Task: estimate the ML-r²SCAN result for Rh₅PdIrZn₅Ti₆ in P6̄m2, No. 187 (remark: probably metallic, and in good metals electrons carry most of the heat).
Answer: lower limit of lattice thermal conductivity 0.98 W/(m·K)

Q: What does ML-r²SCAN give for Y15GdO24 in C2?
A: The transverse sound velocity is 3.58 km/s.

Q: What does ML-PBEsol give for AlHf₂N in P6₃/mmc, No. 194?
A: The magnetic moment per atom is 0.000 μ_B/atom.

Task: estimate the ML-r2SCAN+rVV10 and r2SCAN result for InCl₃ in R3̄, No. 148.
Answer: Froehlich coupling parameter of the electron polaron 2.17

Task: estimate the ML-r²SCAN result for YCuIn2 in I4/mmm.
Answer: magnetic moment per atom 0.000 μ_B/atom

Task: estimate the ML-r²SCAN result for a (011̄) slab of Hf₃Gd₄O₁₂ in P1̄, No. 2 (from the bulk band edges).
Answer: electron affinity χ 1.65 eV

Task: estimate the ML-r²SCAN result for AlCuPtMg₃Y₃ in P6̄, No. 174.
Answer: transverse sound velocity 2.39 km/s

Task: estimate the ML-r²SCAN result for ScF3 in R-3c.
Answer: vibrational free energy F_vib at T = 298 K 14 meV per atom